# Estimates from a network trained on simulations for materials that may not exist (not calculations)

compound, method, remark, unrelaxed work of adhesion [J/m^2]
crystalline W3Zn on amorphous ZrO2, ML-DFT-r2SCAN, a learned potential made the glass, 2.97
a-Al₂O₃–largely disordered Ta₃Al interface, ML-DFT-r2SCAN, a learned potential made the glass, 3.15
a-Al₂O₃–Mg₃Ca interface, ML-DFT-r2SCAN, a learned potential made the glass, 1.94
"a-HfSiO₄–crystalline Au₃Ti interface, interfacial oxygen 4.5 nm⁻²", ML-DFT-r2SCAN, a learned potential made the glass, 2.11
a-ZrO₂–CdHf interface, ML-DFT-r2SCAN, a learned potential made the glass, 2.24
"a-Al₂O₃–largely disordered BeHf interface, interfacial oxygen 4.5 nm⁻²", ML-DFT-r2SCAN, a learned potential made the glass, 3.22
a-ZrO₂–Zr₃Pd interface, ML-DFT-r2SCAN, a learned potential made the glass, 3.96
"a-HfO₂–Pt₃Au interface, interfacial oxygen 2 nm⁻²", ML-DFT-r2SCAN, a learned potential made the glass, 1.90
a-ZrO₂–LaMo interface, ML-DFT-r2SCAN, a learned potential made the glass, 3.35
"a-ZrO₂–crystalline Rh interface, interfacial oxygen 2 nm⁻²", ML-DFT-r2SCAN, a learned potential made the glass, 1.77
"a-HfO₂–Al₃W interface, interfacial oxygen 4.5 nm⁻²", ML-DFT-r2SCAN, a learned potential made the glass, 2.80
RhTi on amorphous Al2O3 with 2 O/nm² between them, ML-DFT-r2SCAN, a learned potential made the glass, 2.87